Surrogate-model predictions

compound & space group & case & method & binding energy (positive means attraction) for (Cl$_{O}$-Na$_{i}$)$^{+2}$ formed from Cl$_{O}^{+1}$ + Na$_{i}^{+1}$ [eV] \\
\hline
monoclinic ZrO2 & P21/c & Cl on O's site next to interstitial Na & surrogate hybrid DFT (HSE06) & 0.01 \\